# Output of a DFT surrogate for real and hypothetical materials (not simulated directly)

ML-r2SCAN+U run on Gd3CeO4Cl4 (#25) finished: formation energy per atom = -3.49 eV per atom
ML-r2SCAN run on Ra3YRu2O9 (#194) finished: formation energy per atom = -2.48 eV per atom
ML-r2SCAN+rVV10 run on Sr2MnSe4S5 (#62) finished: formation energy per atom = -1.00 eV per atom
ML-revTPSS run on Sr3InGa3 (C2/m) finished: formation energy per atom = -0.47 eV per atom
ML-r2SCAN run on YMgAl (#189) finished: formation energy per atom = -0.37 eV per atom
ML-r2SCAN run on La14Hf2GaIr3Pd3 (P1) finished: formation energy per atom = -0.51 eV per atom
ML-r2SCAN run on Zr2HgIn3 (#65) finished: formation energy per atom = -0.35 eV per atom
ML-r2SCAN run on La2Mg3Sc3Ga6Bi2 (P-3m1) finished: formation energy per atom = -0.60 eV per atom